Cu2FeGe (P4/mmm) by ML-r²SCAN → real part of the dielectric function at 633 nm -4.4
ordered Cs0.2Rb0.5Li0.3CeS2 (P-1) by ML-r²SCAN + spin-orbit coupling → spin splitting of the valence band 0.01 meV
ZnCd2Rb3F9 (P-3m1) by ML-HSE → normal-incidence reflectance below the band gap 0.0387
MnGdCaCsTe4 (P321) by ML-r²SCAN and r²SCAN+rVV10 → ε_0 − ε_∞ 4.8